1. amorphous Al51Si25Ge17B7 oxide: ML-r2SCAN+rVV10 (remark: a learned potential made the glass) density 3.01 g/cm³
2. tetragonal GaCaN in #129, (001) surface: ML-DFT (r2SCAN) work function 2.44 eV
3. amorphous Zr69La23Al8 oxide: ML-DFT (r2SCAN) (remark: a learned potential made the glass) static dielectric constant 23.2
4. monoclinic neodymium monosilicate (Nd$_{2}$SiO$_{5}$) in #15: ML-r2SCANh energy of formation -3.58 eV/atom